Estimated by a model fitted to DFT

crystalline InGaZnO4, with Ga and Zn ordered in rows, O vacancy and the Co_i defect side by side; ML-estimated HSE06 (remark: shallow levels aren't counted); +5/+4 level, VBM-referenced: 0.04 eV
bixbyite In2O3 (Ia-3), C_O substitutional defect directly beside one O atom in place of a host In atom; ML-HSE06 (remark: shallow levels aren't counted); thermodynamic +3/+1 level above the valence band: 2.33 eV
bulk hexagonal BN, single Ni interstitial immediately neighbouring the Nb-on-B substitution; surrogate HSE06 (remark: shallow levels aren't counted); thermodynamic charge transition level (+1/0) from the valence band: 2.55 eV
argutite (GeO2), complex of indium substituting for germanium and a cobalt atom at an interstitial site; ML-predicted HSE06 (remark: shallow levels aren't counted); thermodynamic +1/0 level above the valence band: 2.77 eV
CaF2 (Fm-3m), vacancy on the F site next to interstitial Cl; ML-HSE06 (remark: shallow levels aren't counted); position of the 0/-1 level above the VBM: 8.68 eV
monoclinic HfO2, single Nb atom replacing Hf as a nearest neighbour of an extra Mn atom between lattice sites; estimated HSE06 (remark: shallow levels aren't counted); energy of the +5/+4 transition above the valence band top: 1.17 eV
monoclinic Ga2O3, Ag at a Ga site paired with In substituting for Ga; surrogate HSE06 (remark: shallow levels aren't counted); -1/-2 level, VBM-referenced: 1.95 eV
beta-Si3N4, Hf_Si-Cr_i pair; ML-predicted HSE06 (remark: shallow levels aren't counted); thermodynamic charge transition level (+1/0) from the valence band: 3.23 eV
α-quartz SiO2, Hf on Si's site next to Sr on Si's site; ML-HSE06 (remark: shallow levels aren't counted); transition level above valence band (+1/0): 0.97 eV
hafnon (HfSiO4), K on Hf's site next to Sc on Si's site; ML-predicted HSE06 (remark: shallow levels aren't counted); 0/-1 ionization level above the VBM: 1.06 eV
2H-AlN, Ti at a site normally held by Al directly beside Be at an interstitial site; ML-predicted HSE06 (remark: shallow levels aren't counted); 0/-1 level relative to the VBM: 4.93 eV
zinc-blende CdTe, Ba on Cd's site next to interstitial Cd; surrogate HSE06 (remark: shallow levels aren't counted); position of the +2/0 level above the VBM: 1.48 eV
hexagonal La2O3 (P-3m1), P on O's site next to Y on La's site; ML-HSE06 (remark: shallow levels aren't counted); +3/+1 charge-state transition energy above the VBM: 2.46 eV
bulk 2H-WSe2, Br_Se-H_i pair; ML-estimated HSE06 (remark: shallow levels aren't counted); ε(+2/+1) − E_V: 0.83 eV
Si-I, O in place of one Si atom next to interstitial Li; ML-estimated HSE06 (remark: shallow levels aren't counted); thermodynamic charge transition level (0/-1) from the valence band: 1.03 eV
wurtzite GaN, Cd substituting for Ga next to a La atom occupying a Ga site; ML-HSE06 (remark: shallow levels aren't counted); +1/0 level, VBM-referenced: 0.1 eV
diamond, Sb atom occupying a C site next to an extra, interstitial Na atom; ML-estimated HSE06 (remark: shallow levels aren't counted); +2/0 level, VBM-referenced: 4.32 eV
Si2N2O (Cmc21), Ge_Si-N_Si pair; surrogate HSE06 (remark: shallow levels aren't counted); ε(+1/0) − E_V: 2.21 eV
CuAu-I ordered InGaAs2 (P-4m2), Mg on Ga's site next to a vacancy of In, an ordered alloy; ML-predicted HSE06 (remark: shallow levels aren't counted); thermodynamic 0/-2 level above the valence band: 0.5 eV
Hf0.5Zr0.5O2 in hafnia's polar orthorhombic form, with Hf and Zr in alternate (001) planes, substitutional Se on the O sublattice beside Ag at a Hf site; surrogate HSE06 (remark: shallow levels aren't counted); thermodynamic +5/+3 level above the valence band: 0.88 eV
4H-SiC, S on Si's site next to Ti on Si's site; estimated HSE06 (remark: shallow levels aren't counted); transition level above valence band (0/-1): 2.9 eV
zinc-blende SiGe (F-43m), B_Si substitutional defect immediately neighbouring S substituting for Ge, an ordered alloy; ML-HSE06 (remark: shallow levels aren't counted); thermodynamic 0/-1 level above the valence band: 1.04 eV
theta-Al2O3, Lu on the Al sublattice paired with the Hf_Al substitutional defect at nearest-neighbour distance; ML-predicted HSE06 (remark: shallow levels aren't counted); location of ε(0/-1) above the valence band edge: 5.54 eV
monoclinic ZrO2, Ca replacing a Zr atom paired with Sn at a Zr site; ML-predicted HSE06 (remark: shallow levels aren't counted); 0/-2 ionization level above the VBM: 1.38 eV
ceria (CeO2) (Fm-3m), As_Ce-Sb_Ce pair; ML-predicted HSE06 (remark: shallow levels aren't counted); ε(0/-2) referenced to the valence band edge: 2.99 eV
cubic Y2O3 (Ia-3), Hf_Y-Nb_Y complex; ML-HSE06 (remark: shallow levels aren't counted); +2/+1 charge-state transition energy above the VBM: 3.88 eV
bulk 2H-MoS2, Nb atom occupying a Mo site paired with a Sr_Mo substitution; ML-HSE06 (remark: shallow levels aren't counted); -2/-3 thermodynamic level (from VBM): 1.23 eV
cubic Sc2O3 (Ia-3), C on Sc's site next to Se on O's site; surrogate HSE06 (remark: shallow levels aren't counted); thermodynamic +1/-1 level above the valence band: 4.23 eV
zinc-blende InP, complex of gallium in place of one phosphorus atom and lutetium at an indium site; ML-HSE06 (remark: shallow levels aren't counted); -1/-2 thermodynamic level (from VBM): 1.25 eV
anatase (TiO2), first-neighbour pair formed by P on the Ti sublattice and Sc on the Ti sublattice; ML-estimated HSE06 (remark: shallow levels aren't counted); position of the +2/+1 level above the VBM: 0.78 eV
germanium, one Mn atom in an interstitial position in the first coordination shell of one Cl atom in an interstitial position; ML-HSE06 (remark: shallow levels aren't counted); ε(+2/+1) − E_V: 0.31 eV
B1 MgO, 1NN complex of the Ga_Mg substitutional defect with an extra N atom between lattice sites; ML-predicted HSE06 (remark: shallow levels aren't counted); location of ε(0/-1) above the valence band edge: 5.9 eV